crystal; method; interfacial energy γ [J m-2]
RhO₂ deposited on GaSb(110); ML-DFT-r2SCAN; -3.32
YPd₃ deposited on c-BN(110); ML-DFT-r2SCAN; 3.38
Na deposited on 4H-SiC(000-1); ML-DFT-r2SCAN; 1.95
Nb₃Au₂ deposited on CdSe(10-10); ML-DFT-r2SCAN; 0.51